Compound  Space group  Functional  Static permittivity
GaIrPbO₄  P4̄m2  ML-PBEsol+U  25
InPdSbO6  P42nm  ML-r2SCAN+U and HSE06  12
Ag₆MnS₄  P6₃mc  ML-r2SCAN and HSE06  13
Sr₂InRuO₆  Fm3̄m  ML-r2SCAN and HSE06  25
CsK₂Li₃S₃O₁₂  P2₁/c  ML-r2SCAN meta-GGA  6.1
TlLa3O8  C2/m  ML-r2SCAN+U and HSE06  17
Ca3NiMnO6  R-3c  ML-r2SCAN+U, with HSE06's ε∞  14
KAl2In2Ni5O12  P1  ML-r2SCAN+U, with HSE06's ε∞  11
Sr₅SnSe₆  C2/m  ML-r2SCAN and r2SCAN+rVV10  20
Cs₂Bi₂Sb₂O₇  P3̄m1  ML-r2SCAN meta-GGA  9
ZnCd₂Se₂S  Cmc2₁  ML-r2SCAN and r2SCAN+rVV10  9
NZP-type sodium zirconium arsenate  -  ML-r2SCAN meta-GGA  10
HgMo3Se6  P-6m2  ML-r2SCAN and r2SCAN+rVV10  15
MgCd₇Se₈  F4̄3m  ML-r2SCAN+rVV10  9
Al₆Bi₆TeSeO₁₆  Cc  ML-r2SCANh  22
Bi₂TiO₅  Cmc2₁  ML-PBE0  32